Surrogate-model predictions

Q: What does ML-estimated HSE06 give for a single O interstitial and a single In atom replacing Hf on neighbouring sites in ferroelectric orthorhombic HfO2 (remark: shallow levels aren't counted)?
A: The transition level above valence band (+2/+1) is 0.52 eV.

Q: What does surrogate DFT-HSE06 give for a complex of an O interstitial and a vanadium interstitial in diamond cubic Si?
A: The complex binding energy (n-type limit, E<sub>F</sub> = E<sub>c</sub>, positive = bound) is 0.66 eV.

Task: estimate the ML-estimated HSE06 result for the 1NN complex of K on the Zr sublattice with one In atom in place of a host Zr atom in monoclinic ZrO2.
Answer: binding energy (positive if they attract) (In_Zr(0) + K_Zr(+1) → In_Zr–K_Zr(+1)) 0.74 eV

Task: estimate the ML-predicted HSE06 result for Lu on the Si sublattice in the first coordination shell of the Zr_Si substitutional defect in beta-Si3N4 [P63/m].
Answer: binding energy associated with Lu_Si(+1) + Zr_Si(0) → Lu_Si–Zr_Si(+1) 0.38 eV

Task: estimate the ML-predicted r2SCAN result for diffusion of interstitial vanadium in rutile GeO$_{2}$ (q=+4).
Answer: migration barrier 0.97 eV

Task: estimate the estimated HSE06 result for Co at an interstitial site paired with one Li atom in place of a host Ti atom at nearest-neighbour distance in rutile TiO2 [P42/mnm].
Answer: binding energy for E_F pinned at the host's own trapped hole's level 0.89 eV

Q: What does ML-HSE06 give for the Sn_Ge-V_Ge pair in the +1 charge state in Ge (diamond-cubic)?
A: The long-range migration barrier is 1.17 eV.

Task: estimate the ML-predicted HSE06 result for a La_Zn substitution next to Ti replacing an In atom in crystalline InGaZnO4, with Ga and Zn ordered in rows.
Answer: E_B (neutral) -0.09 eV

Task: estimate the ML-estimated HSE06 result for a single O atom replacing C paired with the Cr interstitial at nearest-neighbour distance in 3C-SiC [F-43m].
Answer: neutral binding energy 1.68 eV

Q: What does surrogate HSE06 give for O on the N site next to an O interstitial in wurtzite GaN?
A: The binding energy of the complex formed via O_N(+1) + O_i(-2) → O_N–O_i(-1) is 2.2 eV.

Task: estimate the ML-estimated HSE06 result for the Mg_W substitutional defect next to the Ca-on-W substitution in bulk 2H-WSe2.
Answer: association energy for Ca_W(0) + Mg_W(0) → Ca_W–Mg_W(0) 1.76 eV

Task: estimate the ML-HSE06 result for the first-neighbour pair formed by N on the Si sublattice and the Sn-on-Ge substitution in SiGe, ordered as zinc blende (the real alloy is random).
Answer: binding energy for N_Si(+1) + Sn_Ge(0) → N_Si–Sn_Ge(+1) 0.47 eV

Q: What does ML-predicted HSE06 give for the 1NN complex of the Na-on-B substitution with one Br atom in place of a host N atom in h-BN (remark: shallow levels aren't counted)?
A: The E(0/-1) − E_VBM is 4.04 eV.

Q: What does ML-predicted HSE06 give for the nearest-neighbour pair of the Cu_Ga substitutional defect and Mn at an interstitial site in zinc-blende GaAs?
A: The charge-neutral pair binding energy is 2.12 eV.

Task: estimate the ML-estimated HSE06 result for a nearest-neighbor pair of Se in place of one O atom and Ba on the Hf site in Hf0.5Zr0.5O2 in hafnia's polar orthorhombic form, with Hf and Zr in alternate (001) planes.
Answer: binding energy of the pair in charge state +2 2.21 eV

Q: What does ML-estimated HSE06 give for the 1NN complex of substitutional P on the Si site with substitutional Fe on the Si site in zircon, ZrSiO4?
A: The defect-pair binding energy for Fe_Si(-2) + P_Si(+1) → Fe_Si–P_Si(-1) is 0.79 eV.

Task: estimate the ML-estimated HSE06 result for the Fe-on-Ga substitution in the first coordination shell of a single Cr interstitial in zinc-blende GaP [F-43m].
Answer: binding energy for Fe_Ga(0) + Cr_i(+1) → Fe_Ga–Cr_i(+1) 0.81 eV

Q: What does ML-HSE06 give for B occupying one Mg site next to interstitial Cu in periclase (MgO) (remark: shallow levels aren't counted)?
A: The -1/-2 level, VBM-referenced is 6.32 eV.

Task: estimate the ML-estimated HSE06 result for the nearest-neighbour pair of Hf occupying one Al site and a single Li atom replacing Al in alpha-Al2O3.
Answer: binding energy (positive if they attract) (Hf_Al(0) + Li_Al(-2) → Hf_Al–Li_Al(-2)) 0.38 eV

Task: estimate the surrogate HSE06 result for sulfur at a nitrogen site paired with silicon replacing a nitrogen atom in wurtzite AlN.
Answer: energy lowering upon pairing, S_N(0) + Si_N(-1) → S_N–Si_N(-1) 0.26 eV

Task: estimate the surrogate HSE06 result for the F-on-O substitution with K at an interstitial site as its nearest neighbour in α-quartz SiO2 (remark: shallow levels aren't counted).
Answer: ε(+2/0) − E_V 3.86 eV

Q: What does ML-HSE06 give for a single La vacancy next to a single Y atom replacing La in rhombohedral LaAlO3 (remark: shallow levels aren't counted)?
A: The ε(0/-1) above the valence band maximum is 0.47 eV.

Q: What does surrogate HSE06 give for a complex of a Cl atom occupying an O site and a Mg_Hf substitution in hafnon, HfSiO4?
A: The binding energy (positive if they attract) (Cl_O(+1) + Mg_Hf(0) → Cl_O–Mg_Hf(+1)) is 1.39 eV.

Q: What does estimated HSE06 give for the Be_C-Be_C complex in diamond (C) (remark: shallow levels aren't counted)?
A: The transition level above valence band (-2/-3) is 4.95 eV.

Task: estimate the surrogate HSE06 result for an extra Mn atom between lattice sites immediately neighbouring N occupying one S site in bulk 2H-WS2 (remark: shallow levels aren't counted).
Answer: +1/0 ionization level above the VBM 1.22 eV

Q: What does surrogate HSE06 give for a complex of the La-on-In substitution and an empty In lattice site at nearest-neighbour separation in zinc-blende InP [F-43m]?
A: The charge-conserving binding energy for La_In(0) + v_In(-1) → La_In–v_In(-1) is 0.47 eV.

Q: What does estimated HSE06 give for the +2 state of Mo(i) in SrTiO3 [I4/mcm] (tetragonal)?
A: The long-range migration barrier is 1.84 eV.

Q: What does ML-HSE06 give for the Br_O-Na_i pair in alpha-BeO (remark: shallow levels aren't counted)?
A: The +2/0 level relative to the VBM is 6.88 eV.

Q: What does ML-estimated HSE06 give for the Sn_Zn-Zr_Zn complex in zinc-blende ZnS [F-43m] (remark: shallow levels aren't counted)?
A: The thermodynamic +4/+2 level above the valence band is 0.97 eV.

Task: estimate the ML-predicted HSE06 result for the Ca_Cu-H_i pair in Cu2O [Pn-3m].
Answer: charge-conserving binding energy for Ca_Cu(+1) + H_i(0) → Ca_Cu–H_i(+1) 0.29 eV

Q: What does ML-estimated r2SCAN give for Co-site Si with an adjacent Co vacancy in Co [P63/mmc] (hcp)?
A: The migration enthalpy is 0.8 eV.

Task: estimate the ML-predicted HSE06 result for I_O–V_O pair with charge +1 in Ga2O3 [C2/m] (β-phase).
Answer: rate-limiting migration barrier 3.86 eV